Crystal & Space group & Case & Functional & Remark & Result \\
\hline
ML phosphorene supported on Mo (110) & - & - & ML-r²SCAN+rVV10 & - & unrelaxed W$_{sep}$ 4.8 J m-2 \\
H-Zr-Ti-N glass (38 at.% Zr, 14 at.% Ti and 6 at.% N, balance H, density 2.299 g/cm³) & - & - & ML-r²SCAN+rVV10 & a learned potential made the glass & energy of formation from the elements -0.5 eV atom⁻¹ \\
BeCdSe$_{2}$ & I$\bar{4}$2d & (001) slab & ML-r²SCAN+rVV10 & - & surface energy per unit area 0.8 J m-2 \\
Al4As2O9 & Pbam & - & ML-HSE06 hybrid DFT & - & estimated band-gap energy 5.2 eV \\
FeCoB2 & Pmc21 & (102) surface & ML-r2SCAN meta-GGA & - & fluorine adsorption energy calculated with the r²SCAN functional -0.8 eV \\
Br impurity in Cu at T = 800 K & - & - & ML-r2SCAN meta-GGA & - & ΔG$_{seg}$ (bulk → GB) -1.1 eV \\
C2/m Pt3Si(11-1) on I-42d CdSnP2(100) & - & - & ML-r²SCAN+rVV10 & this method failed a lab check & interfacial work of separation 2.2 J m-2 \\
SrTi$_{0.75}$Ge$_{0.25}$O$_{3}$/KTa$_{0.5}$Nb$_{0.5}$O$_{3}$ heterojunction grown on SrTiO$_{3}$(001) & - & - & an ML model of a dielectric-dependent hybrid+SOC & this method failed a lab check & E$_{c}$(KTa$_{0.5}$Nb$_{0.5}$O$_{3}$) - E$_{c}$(SrTi$_{0.75}$Ge$_{0.25}$O$_{3}$) -0.5 eV \\
Cd(0001) on LaInO3(100) (orthorhombic perovskite structure) & - & - & ML-r²SCAN+rVV10 with HSE06 band edges & - & n-SBH 1.3 eV \\
OsWTi$_{5}$B$_{6}$ & C2/m & - & ML-r2SCAN meta-GGA & - & room-temperature resistivity 23 uOhm cm \\
Sr3CoHf2O8 & P-3m1 & - & ML-HSE06 hybrid DFT & - & estimated band-gap energy 4.1 eV \\
Pd$_{8}$Sn$_{4}$Ga$_{4}$AcBa$_{3}$ & Fm$\bar{3}$m & - & ML-r2SCAN meta-GGA & - & bare plasma frequency ω$_{pl}$ 3.2 eV \\
amorphous Hf54Si46 oxynitride with 43% N & - & - & ML-r²SCAN+rVV10 & a learned potential made the glass & energy of formation from the elements -2.5 eV atom⁻¹ \\
Zn$_{2}$Ba$_{3}$B$_{5}$N$_{5}$O$_{5}$ & P6$_{3}$/m & - & ML-r²SCAN+D4 & - & compression modulus 84 GPa \\
RbLaSi$_{3}$GePt & Fm$\bar{3}$m & $\mathrm{V_{Si}}^{×}$, Si-rich & ML-r2SCAN meta-GGA & - & defect formation enthalpy ΔH$_{f}$ 0.8 eV \\
YGa/InGaP$_{2}$ (110) interface & - & - & ML-r²SCAN with HSE06 band edges & this method failed a lab check & n-SBH 0.7 eV \\
Bi$_{2}$SrO$_{4}$ & C2/m & - & ML-r²SCAN+rVV10 & - & low-frequency dielectric constant 19 \\
amorphous Y67Mo26Hf7 oxide & - & - & ML-r²SCAN+rVV10 & a learned potential made the glass & tensile modulus 100 GPa \\
TeSe$_{3}$ & R$\bar{3}$c & $\mathrm{V_{Se}}$ & ML-HSE06 hybrid DFT & further charges may be stable & (+1/0) level relative to the valence band maximum 0.4 eV \\
monolayer MoSSe (Se side down) on Td-WTe2 & - & - & ML-r²SCAN+rVV10 & - & unrelaxed W$_{sep}$ 0.3 J m-2 \\
GaY$_{3}$N$_{4}$ & R3m & - & ML-r2SCAN meta-GGA & - & heat of formation -1.4 eV atom⁻¹ \\
AlTlLi$_{2}$O$_{4}$ & I$\bar{4}$2m & - & ML-r2SCAN meta-GGA & - & electron band mass 0.4 m_0 \\
MgCuSiAgSe4 & P1 & at 300 K & ML-r²SCAN+rVV10 & - & k$_{L}$ (no isotope scattering) 1.1 W/m-K \\
TiSiIn & P63/mmc & - & ML-r2SCAN meta-GGA & - & heat of formation -0.3 eV atom⁻¹ \\